# Learned estimates of DFT results (not simulated directly)

ML-r²SCAN gives Ge$_{3}$RuB$_{4}$ in Pmmm a formation energy of 0.19 eV/atom.

ML-r²SCAN predicts that La$_{2}$Al$_{12}$Zn$_{10}$Pd in C222$_{1}$ has a formation energy of -0.28 eV/atom.

ML-r²SCAN gives Zr$_{5}$TaInC$_{6}$ in Cmmm a formation energy of -0.81 eV/atom.

ML-r2SCAN+rVV10 gives KNa$_{2}$LaBr$_{6}$ in R3 a formation energy of -2.00 eV/atom.

ML-r²SCAN predicts that Nb$_{4}$CoGe in P4/mcc has a formation energy of -0.28 eV/atom.

ML-HSE06 predicts that Mg$_{2}$IrS$_{4}$ in P4$_{1}$22 has a formation energy of -0.98 eV/atom.

ML-r²SCAN predicts that YAl$_{2}$Ag$_{4}$Ru$_{3}$Pt$_{2}$ in Pm has a formation energy of -0.35 eV/atom.

ML-r2SCAN+U gives Li$_{8}$Mn$_{2}$Pa$_{2}$O$_{11}$ in P1 a formation energy of -2.64 eV/atom.